Estimated by a model fitted to DFT

Task: estimate the estimated hybrid DFT (HSE06) result for a defect pair of a Si dopant on a S site and a Zn vacancy (SiS–VZn) in sphalerite (ZnS).
Answer: pairing energy (Si_{S}^2+ + V_{Zn}^+ → (Si_{S}-V_{Zn})^3+, energy cost of separating the pair) 3.87 eV

Task: estimate the ML-hybrid DFT (HSE06) result for a defect pair of a Sn dopant on an Y site and a Li interstitial defect (Sn_{Y}–Li_{i}) in cubic Y2O3.
Answer: pairing energy (Sn_{Y}^+ + Li_{i}^+ → (Sn_{Y}-Li_{i})^2+, energy cost of separating the pair) 0.01 eV

Task: estimate the estimated hybrid DFT (HSE06) result for a defect pair of an Ag dopant on a Ga site and a Ga interstitial (Ag_{Ga}–Ga_{i}) in beta-Ga2O3.
Answer: pairing energy (Ag_{Ga}^2- + Ga_{i}^3+ → (Ag_{Ga}-Ga_{i})^+, energy cost of separating the pair) 3.4 eV

Task: estimate the ML-estimated hybrid DFT (HSE06) result for a defect pair of a Ta dopant on a Zr site and a Zn dopant on a Zr site (TaZr–ZnZr) in monoclinic ZrO2 (space group P21/c, No. 14).
Answer: pairing energy (neutral pair from neutral constituents, energy cost of separating the pair) 3.78 eV

Q: What does ML-estimated hybrid DFT (HSE06) give for interstitial Cu next to interstitial K in monoclinic HfO2 (space group P21/c)?
A: The pairing energy (Cu_{i}^+ + K_{i}^+ → (Cu_{i}-K_{i})^2+, energy cost of separating the pair) is -0.02 eV.

Q: What does surrogate hybrid DFT (HSE06) give for Al on Hf's site next to Zn on Zr's site in HfZrO4 (space group Pc) (an ordered alloy)?
A: The pairing energy (neutral pair from neutral constituents, energy cost of separating the pair) is 1.12 eV.

Task: estimate the ML-predicted hybrid DFT (HSE06) result for a defect pair of an Al dopant on a Sn site and a Mg dopant on a Sn site (AlSn–MgSn) in tetragonal rutile SnO2.
Answer: pairing energy (Al_{Sn}^- + Mg_{Sn}^- → (Al_{Sn}-Mg_{Sn})^2-, energy cost of separating the pair) 0.11 eV

Task: estimate the estimated hybrid DFT (HSE06) result for a defect pair of a substitutional Ta impurity and a Cu interstitial defect (Ta_{Si}–Cu_{i}) in diamond cubic Si.
Answer: pairing energy (Ta_{Si}^+ + Cu_{i}^+ → (Ta_{Si}-Cu_{i})^2+, energy cost of separating the pair) -0.1 eV